PbSnO3/BaZrxTi1−xO3 (x = 0.25) interface (substrate: KNbO3(001)) by an ML model of a dielectric-dependent hybrid + spin-orbit coupling (remark: this method failed a lab check) -> valence band offset Ev(PbSnO3) − Ev(BaZr0.25Ti0.75O3) 0.50 eV
NbNiRu (space group Amm2) by ML-DFT (r2SCAN) -> bare plasma frequency ωpl 3.20 eV
amorphous Si43Ta42La15 oxynitride with 20% N by ML-DFT (r2SCAN) (remark: a learned potential made the glass) -> estimated Eg including tail states 2.92 eV
ordered Ba0.125Sr0.875CrO4 (space group P1) by ML-hybrid DFT (HSE06) -> high-frequency dielectric constant ε∞ 3.20
amorphous Co49Li33Ba18 oxide by ML-DFT (r2SCAN) (remark: a learned potential made the glass) -> low-frequency dielectric constant 12.3
CdGaBO4 (space group I-42m) by ML-DFT (r2SCAN) -> estimated energy band gap 2.80 eV
IrAl5 (10-14) (space group R-3c) by ML-DFT (r2SCAN) -> workfunction 4.22 eV
Rb2ZrAl2In4As8 (space group C2/m) by ML-r²SCAN and r²SCAN+rVV10 -> high-frequency dielectric constant ε∞ 10.4
Mn3OF6 (space group P1) by ML-hybrid DFT (HSE06) -> estimated energy band gap 1.59 eV
W(100)/ML SnO by ML-r²SCAN+rVV10 with HSE06 band edges (remark: this method failed a lab check) -> n-type Schottky barrier 2.01 eV
KTlSnTeS2 (001) (space group Pnma) by ML-r²SCAN+rVV10 -> valence band maximum below the vacuum level 4.92 eV
ZrSc6TaZn6N3 (space group Fd-3m) by ML-DFT (r2SCAN) (remark: without LO-TO splitting) -> ω_max(Γ) 559 cm-1
YIn3 on GaSb(110) by ML-DFT (r2SCAN) -> interface energy 0.32 J m⁻²
AgCa2GaO4 (space group I-42m), V_Ag center by ML-DD-RSH-CAM (remark: further charges may be stable) -> (0/-1) thermodynamic transition level above the valence band edge 1.74 eV
VSiP (space group C2/m), neutral v_P center, P-rich regime by ML-DFT (r2SCAN) -> E_f 2.13 eV
Sr3LaAs2Te (space group C2) by ML-DFT (r2SCAN) -> estimated energy band gap 0.00 eV
AgInP2Se6 (space group P-31c), F on Se's site by ML-r²SCAN+rVV10 with HSE06 band edges (remark: further charges may be stable) -> (+1/0) thermodynamic transition level above the valence band edge 0.78 eV
CuAu(101)–LaAlO3(10−14) interface by ML-r²SCAN+rVV10 with HSE06 band edges -> n-type Schottky barrier 1.84 eV
Ho3Ni2Ga4 (space group C2/m) by ML-DFT (r2SCAN) (remark: 4f levels left out) -> estimated energy band gap 0.00 eV
Nb3V3NiPd2 (space group P-1) by ML-DFT (r2SCAN) -> intrinsic resistivity at 300 K 116 μΩ cm
NaCu2VS4 (space group P-42m), at 300 K by ML-r²SCAN+rVV10 -> κ_lat without phonon-isotope scattering 2.69 W/m·K
SrxPb1−xHfO3 (x = 0.5)/YInO3 interface (substrate: PbTiO3(001)) by an ML model of a dielectric-dependent hybrid + spin-orbit coupling (remark: this method failed a lab check) -> conduction band offset Ec(YInO3) − Ec(Sr0.5Pb0.5HfO3) 0.34 eV
β-AlGaO3/β-Al0.75Ga1.25O3 on β-AlGaO3(001) by an ML model of a dielectric-dependent hybrid + spin-orbit coupling (remark: this method failed a lab check) -> valence band offset Ev(β-AlGaO3) − Ev(β-Al0.75Ga1.25O3) -0.06 eV
Ce3Cr7Si6Ge (100) (space group Pmma) by ML-r²SCAN+rVV10 -> specific surface energy 1.80 J m⁻²